crystal & symmetry & theory & remark & result \\
\hline
Fe(110) on VSi2(11−21) (C40 structure) & - & ML-r²SCAN+rVV10 & this method failed a lab check & equilibrium wetting angle θ_eq 63 ° \\
Rb2NaHgF6 & #139 & ML-r²SCAN shifted to the HSE06 gap & - & predicted absorption threshold measured from the band-gap energy 0.10 eV \\